{"formula": "In2PdRh2F14 (001)", "sg": "I4/mmm", "case": "from the bulk band edges", "xc": "ML-DFT-HSE06", "valence band maximum below the vacuum level [eV]": 9.21}
{"formula": "NaAsSO2F6 (10-1)", "sg": "P2_1/c", "case": "from the bulk band edges", "xc": "ML-DFT-HSE06", "valence band maximum below the vacuum level [eV]": 9.88}
{"formula": "manganese pyroarsenate (010)", "sg": "C2/m", "case": "from the bulk band edges", "xc": "ML-DFT-HSE06", "valence band maximum below the vacuum level [eV]": 6.83}
{"formula": "Rb(H3PO4)(H2PO4)", "sg": "P2_1/c", "case": "(10-2) facet, from the bulk band edges", "xc": "ML-DFT-HSE06", "valence band maximum below the vacuum level [eV]": 8.54}
{"formula": "Sr3O2S (10-11)", "sg": "P-3m1", "case": "from the bulk band edges", "xc": "ML-DFT-HSE06", "valence band maximum below the vacuum level [eV]": 4.39}
{"formula": "magnesium tantalate (001)", "sg": "P-42_1m", "case": "from the bulk band edges", "xc": "ML-DFT-r2SCAN", "valence band maximum below the vacuum level [eV]": 6.70}
{"formula": "KInS2 (10-14)", "sg": "R-3m", "case": "from the bulk band edges", "xc": "ML-DFT-HSE06", "valence band maximum below the vacuum level [eV]": 5.57}
{"formula": "MgSe", "sg": "Pnma", "case": "(001) surface, from the bulk band edges", "xc": "ML-r2SCAN+rVV10", "valence band maximum below the vacuum level [eV]": 6.12}